These notes report only estimates from a machine-learned model of what the named methods would give, not calculations or measurements. Some random noise has been added.

Using surrogate HSE06, we find that the pair binding energy for the Bi-on-Al substitution with substitutional Zn on the Al site as its nearest neighbour in Al2O3 (R-3c) (remark: all defects neutral) is 5.60 eV.
For a system consisting of a complex of one Ga atom in place of a host Hf atom and an interstitial Au atom at nearest-neighbour separation in hafnon, HfSiO4 (remark: all defects neutral), the surrogate HSE06 binding energy is about 3.33 eV.
We report the surrogate r2SCAN segregation energy per dopant atom for Au at an interstitial site at the interface of SiGe(001) with an overlayer of Os (hcp) (remark: an idealized interface) as about -2.2 eV.
If you need the relaxed work of separation for In2O3(01-12) (corundum structure) coated with Cu(111), with Mn at 13.4 atoms per nm² at the boundary (remark: this method failed a lab check: a work of adhesion's change between two substrates), surrogate r2SCAN+rVV10 gives 2.42 J/m2.
Method: surrogate HSE06; property: total binding energy; structure: a complex of one vacancy and one N and two B on adjoining lattice sites in Si (remark: all defects neutral); value: 3.68 eV.
